Machine-learning estimates, not calculations

We ran ML-predicted HSE06 on As on O's site next to interstitial N in bixbyite In2O3 (space group Ia-3) (remark: shallow levels aren't counted) and found that its trap level E<sub>t</sub> − E<sub>v</sub> (2+/0) is 2.17 eV.
We ran ML-predicted HSE06 on F on O's site next to interstitial Ni in alpha-Al2O3 (space group R-3c) (remark: shallow levels aren't counted) and found that its trap depth E<sub>c</sub> − E<sub>t</sub> (-/2-) is 0.2 eV.
When K on Si's site next to interstitial H in alpha-quartz SiO2 (space group P3221) is calculated with estimated HSE06, the E<sub>bind</sub> (energy cost of separating the pair) for neutral defects is 6.95 eV.
We ran surrogate HSE06 on the F–S complex (F<sub>i</sub>–S<sub>P</sub>) in indium phosphide and found that its E<sub>bind</sub> (energy cost of separating the pair) for (S<sub>P</sub>-F<sub>i</sub>)<sup>0</sup> from S<sub>P</sub><sup>+</sup> + F<sub>i</sub><sup>-</sup> is 0.49 eV.
When vacancy-assisted diffusion of substitutional Bi on N sites in WC-type tantalum nitride is calculated with ML-estimated r²SCAN, the migration barrier is 5.17 eV.
When the F–Y complex (F<sub>i</sub>–Y<sub>Cu</sub>) in cuprite cuprous oxide is calculated with ML-predicted HSE06 (remark: shallow levels aren't counted), the trap level E<sub>t</sub> − E<sub>v</sub> (+/-) is 1.77 eV.
When the Y–Te complex (Y<sub>Hf</sub>–Te<sub>O</sub>) in polar orthorhombic hafnium oxide (space group Pca2<sub>1</sub>, #29) is calculated with ML-predicted HSE06, the E<sub>bind</sub> (energy cost of separating the pair) for E<sub>F</sub> at midgap is 0.22 eV.
When the Li–vacancy complex (Li<sub>i</sub>–V<sub>Be</sub>) in wurtzite beryllium oxide (space group P6<sub>3</sub>mc, #186) is calculated with surrogate HSE06, the E<sub>bind</sub> (energy cost of separating the pair) for E<sub>F</sub> at the CBM is 0.63 eV.
When interstitial W (W<sub>i</sub>) diffusion in zinc selenide (neutral charge state) is calculated with estimated r²SCAN, the migration barrier is 1.1 eV.
We ran ML-predicted r²SCAN on P migration by the interstitial mechanism in MoS2 (space group P63/mmc) (bulk 2H, charge +5) and found that its migration barrier is 1.73 eV.
When the N–F complex (N<sub>i</sub>–F<sub>i</sub>) in 4H-silicon carbide is calculated with ML-predicted HSE06 (remark: shallow levels aren't counted), the trap level E<sub>t</sub> − E<sub>v</sub> (0/-) is 2.01 eV.
When Y on Sr's site next to interstitial N in tetragonal SrTiO3 (space group I4/mcm) is calculated with surrogate HSE06 (remark: shallow levels aren't counted), the trap level E<sub>t</sub> − E<sub>v</sub> (3+/2+) is 1.41 eV.